formula  space group  system  method  remark  result
GdBiO₂I₂  P4mm  -  ML-r2SCAN and r2SCAN+rVV10  -  electronic dielectric constant 6.0
K2SrEuBi2  P-4m2  -  ML-r2SCAN+rVV10  -  formation enthalpy -0.9 eV per atom
film of Ru₃Mn on a-SiO₂  -  -  ML-DFT (r2SCAN)  a learned potential made the glass  W_sep (unrelaxed) 0.9 J/m2
Ra₂AsBr  R3̄m  -  ML-hybrid DFT (HSE06)  -  electronic dielectric constant 5.2
MoCu₆P  P4/mmm  -  ML-DFT (r2SCAN)  -  K_0 172 GPa
amorphous Se74Sb26 oxide  -  -  ML-DFT (r2SCAN)  a learned potential made the glass  low-frequency dielectric constant 11
monolayer PtSe2 on CoSi2(110)  -  -  ML-r2SCAN+rVV10  -  W_ad (unrelaxed) 1.0 J/m2
cubic NaF (100)/orthorhombic GeSe (001)  -  -  ML-r2SCAN+rVV10 with HSE06 band edges  -  valence-band edge of NaF above that of GeSe -3.8 eV
LiMgCd(100) surface  Cmcm  -  ML-DFT (r2SCAN)  -  work function 3.7 eV
MgAl₃Co₃Sb₄  P6̄m2  -  ML-DFT (r2SCAN)  -  shear modulus μ 46 GPa
Gd2Dy3Si6Ni7Pt6  C2  (001) surface  ML-DFT (r2SCAN)  -  work function 3.3 eV
glassy Ni₀.₇H₀.₃ (mass density 2.627 g cm⁻³)  -  -  ML-r2SCAN+rVV10  a learned potential made the glass  energy of formation from the elements 0.3 eV per atom